Zr5TiN4 [I4/m], (310) surface; ML-DFT-r2SCAN; work function 2.90 eV